# Machine-learning estimates for real and hypothetical materials

GaAs₁₋ₓSbₓ (x = 0.25)/InₓGa₁₋ₓP (x = 0.5) heterostructure, pseudomorphic on GaAs(110)
functional: ML-HSE06 + SOC
remark: this method failed a lab check
ΔEc (In₀.₅Ga₀.₅P relative to GaAs₀.₇₅Sb₀.₂₅): 0.1 eV

C8H16N2O6Zn [P21/c]
functional: ML-r²SCAN+rVV10
estimated band gap: 4.5 eV

LiZn₂O₆ [C2/c], (100) face
functional: ML-r2SCAN meta-GGA
specific surface energy: 0.4 J/m^2

HoMg (110)/Bi₂SiO₅ (110) interface, lattice match 2
functional: ML-r²SCAN+rVV10
remark: this method failed a lab check
work of separation: 3.7 J/m^2